Estimates, from a fitted model

Cr5O2Br9 -> ML-estimated volume per atom: 23.4 Å³
Al7V0.05Ga0.95O12 -> ML-estimated highest optical phonon frequency: 888 cm-1
K3B3H8S10 -> ML-estimated band gap: 4.60 eV
AlN0.9P0.1 -> ML-estimated band gap: 4.83 eV
Ba3Nb3SiN3O8 -> ML-estimated band gap: 2.62 eV
Sc2H5ClO9 -> ML-estimated band gap: 5.84 eV
Ni7Se -> ML-estimated bulk modulus: 244 GPa
Ag2Hg3Se4 -> ML-estimated band gap: 0.89 eV